Neural-network predictions for materials that may not exist (not calculations):

We ran ML-r²SCAN with HSE06 band edges on N on O's site in SrAl3Bi3O11 [P-1] (remark: further charges may be stable) and found that its (0/-) thermodynamic transition level above the valence band edge is 1.2 eV. When substitutional N on the Ge site (N_Ge) in Ag₈GeS₆ [Pna2₁] is calculated with ML-r²SCAN with HSE06 band edges (remark: further charges may be stable), the (0/-) thermodynamic transition level above the valence band edge is 1.1 eV. When the Cu vacancy (V_Cu) in Ca₃Cu₂Zn₂P₄ [P-3m1] is calculated with ML-HSE06 (remark: further charges may be stable), the (0/-) thermodynamic transition level above the valence band edge is 0.0 eV. We ran ML-r²SCAN with HSE06 band edges on the Nb vacancy (V_Nb) in Mg₂NbN₃ [C2/c] (remark: further charges may be stable) and found that its (0/-) thermodynamic transition level above the valence band edge is 1.6 eV. We ran ML-r²SCAN+rVV10 with HSE06 band edges on substitutional Ir on the Se site (Ir_Se) in BaLaAuTeSe₂ [Cmcm] (remark: further charges may be stable) and found that its (0/-) thermodynamic transition level above the valence band edge is 0.5 eV. We ran ML-HSE06 on substitutional Nb on the Mo site (Nb_Mo) in MoSeS [P-6m2] (remark: further charges may be stable) and found that its (0/-) thermodynamic transition level above the valence band edge is 0.1 eV. When substitutional Mg on the Al site (Mg_Al) in SrAlO₂Cl [Cmcm] is calculated with ML-DD-RSH-CAM (remark: further charges may be stable), the (0/-) thermodynamic transition level above the valence band edge is 2.8 eV. When As on the Al site (As_Al) in Sr₃AlAs₃ [Cmce] is calculated with ML-r²SCAN+rVV10 with HSE06 band edges (remark: further charges may be stable), the (0/-) thermodynamic transition level above the valence band edge is 1.3 eV. We ran ML-r²SCAN+rVV10 with HSE06 band edges on V on Zn's site in Zn4TeSe3 [R3m] (remark: further charges may be stable) and found that its (0/-) thermodynamic transition level above the valence band edge is 1.8 eV. We ran ML-r²SCAN+rVV10 with HSE06 band edges on substitutional Mg on the Y site (Mg_Y) in YBiSe₃ [P2₁/m] (remark: further charges may be stable) and found that its (0/-) thermodynamic transition level above the valence band edge is 0.1 eV. We ran ML-r²SCAN with HSE06 band edges on the Mg vacancy (V_Mg) in ordered Zn₀.₂₅Mg₀.₇₅Te [P-43m] (remark: further charges may be stable) and found that its (0/-) thermodynamic transition level above the valence band edge is 0.9 eV. When substitutional N on the S site (N_S) in SrCa₂S₃ [P-3m1] is calculated with ML-HSE06 (remark: further charges may be stable), the (0/-) thermodynamic transition level above the valence band edge is 1.5 eV. We ran ML-r²SCAN with HSE06 band edges on the In vacancy (V_In) in Ca₅In₂Sb₂P₄ [Pbam] (remark: further charges may be stable) and found that its (0/-) thermodynamic transition level above the valence band edge is 0.2 eV. When substitutional Mn on the Ta site (Mn_Ta) in YTaO₄ [C2/c] is calculated with ML-HSE06 (remark: further charges may be stable), the (0/-) thermodynamic transition level above the valence band edge is 1.3 eV. We ran ML-HSE06 on substitutional Al on the Ge site (Al_Ge) in Ba₂GeAs₄S₁₀ [P4₂/mbc] (remark: further charges may be stable) and found that its (0/-) thermodynamic transition level above the valence band edge is 0.2 eV. We ran ML-HSE06 on Al on Hf's site in BaHfF6 [Cmme] (remark: further charges may be stable) and found that its (0/-) thermodynamic transition level above the valence band edge is 2.0 eV. We ran ML-r²SCAN with HSE06 band edges on substitutional Mg on the Ga site (Mg_Ga) in ordered Ga₀.₅Al₀.₅F₃ [R-3] (remark: further charges may be stable) and found that its (0/-) thermodynamic transition level above the valence band edge is 3.1 eV. When substitutional Mg on the Er site (Mg_Er) in NaErS₂ [R-3m] is calculated with ML-r²SCAN with HSE06 band edges (remark: further charges may be stable; 4f levels left out), the (0/-) thermodynamic transition level above the valence band edge is 0.5 eV. When W vacancy in Na2W2O7 [Cmc21] is calculated with ML-HSE06 (remark: further charges may be stable), the (0/-) thermodynamic transition level above the valence band edge is 1.7 eV. When substitutional Na on the K site (Na_K) in glaserite-type K₃ErV₂O₈ [P-3m1] is calculated with ML-r²SCAN with HSE06 band edges (remark: further charges may be stable; 4f levels left out), the (0/-) thermodynamic transition level above the valence band edge is 4.9 eV. We ran ML-r²SCAN with HSE06 band edges on H at an interstitial site (Hᵢ) in CaO₂ [C2/c] (remark: further charges may be stable) and found that its (0/-) thermodynamic transition level above the valence band edge is 1.5 eV. When the In vacancy (V_In) in AgMgInTe₃ [Cm] is calculated with ML-HSE06 (remark: further charges may be stable), the (0/-) thermodynamic transition level above the valence band edge is 0.2 eV. We ran ML-HSE06 on the P self-interstitial (Pᵢ) in Ca₂BeP₂ [Cmc2₁] (remark: further charges may be stable) and found that its (0/-) thermodynamic transition level above the valence band edge is 0.7 eV. When the Cl vacancy (V_Cl) in KSr₂(BO₃)Cl₂ [R32] is calculated with ML-HSE06 (remark: further charges may be stable), the (0/-) thermodynamic transition level above the valence band edge is 5.5 eV.